# Values estimated by a neural network for real and hypothetical materials

At the ML-r2SCAN level, SrCaTeSe (P63mc) (remark: without LO-TO splitting) shows a highest optical phonon frequency at Γ of 211 cm-1.

According to ML-r2SCAN, HfO2 with a Hf3Ga metal gate (remark: a learned potential made the glass) has a rigid work of separation of 3.44 J m-2.

At the ML-r2SCAN level, a (021)-oriented Ba2Ca3 surface (Cmce) shows a workfunction of 2.47 eV.

At the ML-r2SCAN level, Al2O3 with a crystalline Si metal gate (remark: a learned potential made the glass; this method failed a lab check) shows an effective work function of 3.93 eV.